Estimated by a model fitted to DFT

Q: What does surrogate DFT (r2SCAN) give for vanadium hopping between interstitial positions in 3C-SiC in F4̄3m, no. 216 (neutral)?
A: The migration barrier is 2.34 eV.